NaF(100)/PdS2(001) stack | ML-r²SCAN+rVV10 (remark: this method failed a lab check) | work of separation 0.30 J/m²
Ca2Y4Ta3O2 [P-3m1] | ML-r²SCAN+rVV10 | plasma frequency 2.49 eV
triclinic Ca1 Cr1 Ga1 O7 Rb3 Tl1 [P-1] | ML-DFT (r2SCAN) | formation energy -1.95 eV per atom
hexagonal Al1 Cu1 Ho1 [P-62m] | ML-DFT (r2SCAN) | phonon-limited resistivity at 300 K 32.3 μΩ cm
monoclinic Al3 Cr3 Eu1 Hf1 In6 S21 [C2/c] | ML-DFT (r2SCAN) | electron effective mass 3.5 electron masses
amorphous Ge14Si20As10Te47S9 | ML-hybrid DFT (HSE06) (remark: a learned potential made the glass) | estimated gap without tail states 1.63 eV
monoclinic F7 Fe4 O1 [P21], (101) face, from the bulk band edges | ML-r²SCAN+U | ionization energy 5.64 eV
amorphous SiO2/HfO2 with an oxide layer of 75% Mo and 25% Mg | ML-DFT (r2SCAN) (remark: a learned potential made the glass; this method failed a lab check; the HfO2 is largely crystalline) | threshold shift -0.246 V
KSr3(CO3)4 [R32], (01-15) surface | ML-DFT (r2SCAN) | surface energy 0.44 J/m²
Be impurity in Cu at T = 900 K | ML-DFT (r2SCAN) | free energy of segregation to grain boundaries -0.39 eV
β-Al0.25In0.25Ga1.5O3/β-(Al0.75Ga0.25)2O3 heterojunction, strained to β-In0.25Ga1.75O3 (010) | an ML model of a dielectric-dependent hybrid with spin–orbit coupling (remark: this method failed a lab check) | hole barrier from the first layer into the second 0.14 eV
a-Ta-Al (13 at.% Al, balance Ta) | ML-DFT (r2SCAN) (remark: a learned potential made the glass) | density 14.78 g/cm³
delta-Lu6UO12, Lu_i defect, in the growth that favours it most | ML-r²SCAN with HSE06 band edges (remark: further charges may be stable) | formation energy with Fermi level in mid gap 1.49 eV
Co(0001) on top of ilmenite-structured MgTiO3(10−14) | ML-r²SCAN+rVV10 with HSE06 band edges | electron barrier 1.20 eV
monoclinic Al1 N2 Th2 [C2/c] | ML-r²SCAN, quasi-harmonic to first order | mean linear thermal expansion at 300 K by r2SCAN 6.9 10⁻⁶/K
Sr0.5Ca0.5SnO3/BaZr0.25Ti0.75O3 heterojunction, strained to SrTiO3 (001) | an ML model of a dielectric-dependent hybrid with spin–orbit coupling (remark: this method failed a lab check) | electron barrier from the first layer into the second -0.73 eV
O impurity in Co at T = 700 K | ML-DFT (r2SCAN) | free energy of segregation to grain boundaries -1.01 eV
Rb10Si6P9 [Fmmm] | ML-DFT (r2SCAN) | mean lattice thermal conductivity with one isotope of each element at 300 K by the Boltzmann equation in r2SCAN 0.48 W/(m K)
tetragonal As2 Ni1 O4 [P42/mbc] | ML-r²SCAN+U+rVV10 | estimated band gap 3.07 eV
TiO(001)/AlGaAs2(100) [zincblende (110)] stack | ML-r²SCAN+rVV10 (remark: this method failed a lab check) | work of separation 1.59 J/m²
amorphous Ta73Al20Zr7 oxide | ML-DFT (r2SCAN) (remark: a learned potential made the glass) | static dielectric constant 15.8
orthorhombic Cu1 Se4 V1 Zr1 [Imma], vacancy-mediated copper self-diffusion, path: the easiest | ML-r²SCAN on a learned potential's paths | migration barrier 0.68 eV
monoclinic Be4 Ca1 S4 Se2 Sn1 [Cm] | ML-r²SCAN+rVV10, without spin-orbit coupling, averaged at 300 K, over all directions | mean hole mass 0.69 mₑ
melt-quenched amorphous (Y0.74Al0.26)2O3 | ML-r²SCAN+rVV10 (remark: a learned potential made the glass) | density 4.71 g/cm³